Q: What does ML-r2SCAN+rVV10 give for a TaN (10-10) [P-6m2]/Sc₂O₂S (0001) [P6₃/mmc] stack (remark: this method failed a lab check)?
A: The ideal work of separation is 1.12 J/m².

Q: What does ML-r2SCAN+rVV10 give for a Ca₃VN₃ (001) [Cmcm]/InP (110) [F-43m] stack (remark: this method failed a lab check)?
A: The ideal work of separation is 1.28 J/m².

Task: estimate the ML-r2SCAN+rVV10 result for a Ge (110) [Fd-3m]/Hf₃AlN (010) [Cmcm] stack (remark: this method failed a lab check).
Answer: ideal work of separation 3.69 J/m²

Q: What does ML-r2SCAN+rVV10 give for a Re (10-11) [P6₃/mmc]/Ga₂AsP (100) [P-4m2] [zincblende (110)] stack (remark: this method failed a lab check)?
A: The ideal work of separation is 3.32 J/m².

Task: estimate the ML-r2SCAN+rVV10 result for P42/mnm MoO2(001) on Fm-3m K2SiF6(111) (remark: this method failed a lab check).
Answer: ideal work of separation 0.48 J/m²

Task: estimate the ML-r2SCAN+rVV10 result for a CaSnO₃ (100) [Pnma]/GdTaO₄ (010) [P2/c] stack (remark: this method failed a lab check).
Answer: ideal work of separation 1.59 J/m²

Q: What does ML-r2SCAN+rVV10 give for a TmIn₃ (110) [Pm-3m]/KPrTe₂ (10-14) [R-3m] stack (remark: this method failed a lab check)?
A: The ideal work of separation is 0.81 J/m².

Task: estimate the ML-r2SCAN+rVV10 result for Pm-3m ZrRh3(100) on P63/mmc AuSn(10-10), fit 4 (remark: this method failed a lab check).
Answer: ideal work of separation 3.18 J/m²

Task: estimate the ML-r2SCAN+rVV10 result for a Nb₃Si₂ (110) [P4/mbm]/CuInSe₂ (110) [I-42d] stack (remark: this method failed a lab check).
Answer: ideal work of separation 2.43 J/m²

Task: estimate the ML-r2SCAN+rVV10 result for a Bi₂O₃ (10-1) [P2₁/c]/Al₂O₃ (0001) [R-3c] stack (remark: this method failed a lab check).
Answer: ideal work of separation 1.34 J/m²

Q: What does ML-r2SCAN+rVV10 give for P63/mmc Mg(10-10) on I-42d CuInSe2(101) (remark: this method failed a lab check)?
A: The ideal work of separation is 1.16 J/m².

Q: What does ML-r2SCAN+rVV10 give for a La₂Pd₂O₅ (111) [P4₂/m]/KSmS₂ (10-14) [R-3m] stack (remark: this method failed a lab check)?
A: The ideal work of separation is 1.14 J/m².

Q: What does ML-r2SCAN+rVV10 give for a Cu₂O (110) [Pn-3m]/SrS (100) [Fm-3m] stack (remark: this method failed a lab check)?
A: The ideal work of separation is 1.35 J/m².

Task: estimate the ML-r2SCAN+rVV10 result for a ScSe (100) [Fm-3m]/MoS₂ (0001) [P6₃/mmc] stack (remark: this method failed a lab check).
Answer: ideal work of separation 0.61 J/m²

Task: estimate the ML-r2SCAN+rVV10 result for an AlTi₄N₃ (0001) [P6₃/mmc]/YSi (010) [Cmcm] stack (remark: this method failed a lab check).
Answer: ideal work of separation 2.65 J/m²

Task: estimate the ML-r2SCAN+rVV10 result for a TaNi₃ (100) [Pmmn]/La₂O₂Te (103) [I4/mmm] stack (remark: this method failed a lab check).
Answer: ideal work of separation 1.76 J/m²

Q: What does ML-r2SCAN+rVV10 give for Fm-3m NaBr(110) on I4/mcm CsN3(101), fit 2 (remark: this method failed a lab check)?
A: The ideal work of separation is 0.39 J/m².

Q: What does ML-r2SCAN+rVV10 give for a Cu₃Al (100) [Pmmn]/B₂O₃ (01-11) [P3₁21] stack (remark: this method failed a lab check)?
A: The ideal work of separation is 0.32 J/m².

Q: What does ML-r2SCAN+rVV10 give for I4/mmm TiAl3(112) on Fm-3m CaF2(110) (remark: this method failed a lab check)?
A: The ideal work of separation is 0.64 J/m².

Task: estimate the ML-r2SCAN+rVV10 result for a HfRu (110) [Pm-3m]/Si (100) [Fd-3m] stack (remark: this method failed a lab check).
Answer: ideal work of separation 3.39 J/m²

Task: estimate the ML-r2SCAN+rVV10 result for R-3m RbSmSe2(10-11) on P63/mmc MoTe2(0001) (remark: this method failed a lab check).
Answer: ideal work of separation 0.19 J/m²

Task: estimate the ML-r2SCAN+rVV10 result for an IrF₃ (10-11) [R-3c]/SrO (100) [Fm-3m] stack (remark: this method failed a lab check).
Answer: ideal work of separation 1.79 J/m²

Q: What does ML-r2SCAN+rVV10 give for a LiZnP (110) [F-43m]/NbAs (001) [I4₁md] stack, lattice match 3 (remark: this method failed a lab check)?
A: The ideal work of separation is 2.65 J/m².

Task: estimate the ML-r2SCAN+rVV10 result for a Sn (100) [I4₁/amd]/La₂Si₂O₇ (011) [P2₁/c] stack (remark: this method failed a lab check).
Answer: ideal work of separation 0.59 J/m²

Q: What does ML-r2SCAN+rVV10 give for an InSb (110) [F-43m]/ScAl₃N₄ (010) [Cm] [wurtzite (11-20)] stack (remark: this method failed a lab check)?
A: The ideal work of separation is 0.68 J/m².

Task: estimate the ML-r2SCAN+rVV10 result for a ZrSi₂ (010) [Cmcm]/TiO₂ (100) [P4₂/mnm] stack (remark: this method failed a lab check).
Answer: ideal work of separation 1.93 J/m²

Task: estimate the ML-r2SCAN+rVV10 result for a ZrO₂ (110) [Pca2₁]/GeSe (100) [Pnma] stack (remark: this method failed a lab check).
Answer: ideal work of separation 0.86 J/m²

Q: What does ML-r2SCAN+rVV10 give for I4/mcm CuAl2(101) on P-3m1 La2O3(01-11) (remark: this method failed a lab check)?
A: The ideal work of separation is 1.20 J/m².

Q: What does ML-r2SCAN+rVV10 give for a MgMoO₄ (110) [C2/m]/ScAlCO (01-12) [R-3m] stack (remark: this method failed a lab check)?
A: The ideal work of separation is 0.94 J/m².

Task: estimate the ML-r2SCAN+rVV10 result for a Nb (110) [Im-3m]/Nb₄O₅ (100) [P4₂/nmc] stack (remark: this method failed a lab check).
Answer: ideal work of separation 3.83 J/m²

Task: estimate the ML-r2SCAN+rVV10 result for a Hf (0001) [P6₃/mmc]/AlN (10-10) [P6₃mc] stack, lattice match 2 (remark: this method failed a lab check).
Answer: ideal work of separation 3.07 J/m²

Task: estimate the ML-r2SCAN+rVV10 result for an YAlO₃ (001) [Pnma]/Sr₂SnS₄ (100) [Ama2] stack (remark: this method failed a lab check).
Answer: ideal work of separation 0.80 J/m²